{"formula": "Au2 Ga5 Sr1", "sg": "C2/m", "case": "neutral Ga vacancy (VGa), in the gallium-rich limit", "xc": "ML-DFT-r2SCAN", "E_form [eV]": 0.40}
{"formula": "B2 Ba1 F2 O6 Zn3", "sg": "P-3", "case": "neutral F vacancy (VF), in the fluorine-rich limit", "xc": "ML-DFT-r2SCAN", "E_form [eV]": 5.77}
{"formula": "Ag1 Mo5 Pt6 Zn1", "sg": "P4/mmm", "case": "neutral Zn vacancy (VZn), in the zinc-rich limit", "xc": "ML-DFT-r2SCAN", "E_form [eV]": 1.99}
{"formula": "Al1 Ga1 Ru1", "sg": "P-62m", "case": "neutral Ru vacancy (VRu), in the ruthenium-rich limit", "xc": "ML-DFT-r2SCAN", "E_form [eV]": 1.58}
{"formula": "F8 Mg1 Pd1 Zn1", "sg": "C2", "case": "neutral Zn vacancy (VZn), in the zinc-rich limit", "xc": "ML-DFT-r2SCAN", "E_form [eV]": 9.05}
{"formula": "H2 Mo1 N3 O1 Re1", "sg": "Pm", "case": "neutral Mo vacancy (VMo), in the molybdenum-rich limit", "xc": "ML-DFT-r2SCAN", "E_form [eV]": 5.77}
{"formula": "Cu1 O1 Pb1 Te1", "sg": "P4/nmm", "case": "neutral O vacancy (VO), in the oxygen-rich limit", "xc": "ML-DFT-r2SCAN", "E_form [eV]": 3.16}
{"formula": "CuHfO3", "sg": "R-3", "case": "neutral O vacancy, O-rich", "xc": "ML-DFT-r2SCAN", "E_form [eV]": 3.50}
{"formula": "Ba2BN2F", "sg": "Pnma", "case": "neutral Ba vacancy, Ba-rich", "xc": "ML-DFT-r2SCAN", "E_form [eV]": 5.90}
{"formula": "Au1 Ge5 Sc4", "sg": "P4/mmm", "case": "neutral Sc vacancy (VSc), in the scandium-rich limit", "xc": "ML-DFT-r2SCAN", "E_form [eV]": 2.57}
{"formula": "C5 In3 Zr3", "sg": "P6_3/mmc", "case": "neutral Zr vacancy (VZr), in the zirconium-rich limit", "xc": "ML-DFT-r2SCAN", "E_form [eV]": 5.99}
{"formula": "Na4 Se5 Zn6", "sg": "P31m", "case": "neutral Se vacancy (VSe), in the selenium-rich limit", "xc": "ML-DFT-r2SCAN", "E_form [eV]": 3.47}
{"formula": "Au2 B1", "sg": "I4/mcm", "case": "neutral Au vacancy (VAu), in the gold-rich limit", "xc": "ML-DFT-r2SCAN", "E_form [eV]": 0.47}
{"formula": "Cs2AgBiCl6", "sg": "Fm-3m", "case": "neutral Cl vacancy, Cl-rich", "xc": "ML-r²SCAN+rVV10", "E_form [eV]": 3.03}
{"formula": "Cr1 Li1 P1", "sg": "Pnma", "case": "neutral Cr vacancy (VCr), in the chromium-rich limit", "xc": "ML-DFT-r2SCAN", "E_form [eV]": 1.10}
{"formula": "Ti2CrSi6", "sg": "P6222", "case": "neutral Ti vacancy, Ti-rich", "xc": "ML-DFT-r2SCAN", "E_form [eV]": 3.48}
{"formula": "K2 O6 Pb1 U1", "sg": "Fm-3m", "case": "neutral Pb vacancy (VPb), in the lead-rich limit", "xc": "ML-DFT-r2SCAN", "E_form [eV]": 7.36}
{"formula": "Cu4 Ga16 Mg1 Nb3", "sg": "Cmc2_1", "case": "neutral Ga vacancy (VGa), in the gallium-rich limit", "xc": "ML-DFT-r2SCAN", "E_form [eV]": 0.74}
{"formula": "Bi1 P1 Sn1 Sr2", "sg": "P2_1/m", "case": "neutral Bi vacancy (VBi), in the bismuth-rich limit", "xc": "ML-r²SCAN+rVV10", "E_form [eV]": 1.68}
{"formula": "Pb1 Pr1 Pt1", "sg": "F-43m", "case": "neutral Pb vacancy (VPb), in the lead-rich limit", "xc": "ML-DFT-r2SCAN", "E_form [eV]": 2.17}
{"formula": "In5 Sb3 Te3", "sg": "Pmm2", "case": "neutral Te vacancy (VTe), in the tellurium-rich limit", "xc": "ML-r²SCAN+rVV10", "E_form [eV]": 1.66}
{"formula": "EuRh2Sn2", "sg": "P21/c", "case": "neutral Eu vacancy, Eu-rich", "xc": "ML-DFT-r2SCAN", "E_form [eV]": 3.36}
{"formula": "Cs1 Mg1 P1 S4 Zn1", "sg": "Cmcm", "case": "neutral S vacancy (VS), in the sulfur-rich limit", "xc": "ML-r²SCAN+rVV10", "E_form [eV]": 2.21}
{"formula": "Al1 In2 Sb3", "sg": "I-4m2", "case": "neutral In vacancy (VIn), in the indium-rich limit", "xc": "ML-r²SCAN+rVV10", "E_form [eV]": 2.64}
{"formula": "Li1 Na1 Te1", "sg": "P4/nmm", "case": "neutral Na vacancy (VNa), in the sodium-rich limit", "xc": "ML-DFT-r2SCAN", "E_form [eV]": 2.81}
{"formula": "Ac2 O7 V2", "sg": "Fd-3m", "case": "neutral O vacancy (Vac_O), in the oxygen-rich limit", "xc": "ML-r²SCAN+U", "E_form [eV]": 3.63}
{"formula": "Sb4 Se3 Te3", "sg": "Pmc2_1", "case": "neutral Sb vacancy (VSb), in the antimony-rich limit", "xc": "ML-r²SCAN+rVV10", "E_form [eV]": 1.44}
{"formula": "O2 Sc1 Sn1", "sg": "R-3m", "case": "neutral O vacancy (VO), in the oxygen-rich limit", "xc": "ML-DFT-r2SCAN", "E_form [eV]": 4.98}
{"formula": "Ge4 Rh3", "sg": "Ia-3d", "case": "neutral Rh vacancy (VRh), in the rhodium-rich limit", "xc": "ML-DFT-r2SCAN", "E_form [eV]": 1.73}
{"formula": "Al2 As1 Sb1", "sg": "I-42d", "case": "neutral As vacancy (VAs), in the arsenic-rich limit", "xc": "ML-r²SCAN+rVV10", "E_form [eV]": 4.35}
{"formula": "Hf26Nb2Mo4C19S13", "sg": "Pmmm", "case": "neutral S vacancy, S-rich", "xc": "ML-DFT-r2SCAN", "E_form [eV]": 2.91}
{"formula": "Cr4 N13 Pt2 Zr12", "sg": "P4/n", "case": "neutral N vacancy (VN), in the nitrogen-rich limit", "xc": "ML-DFT-r2SCAN", "E_form [eV]": 2.06}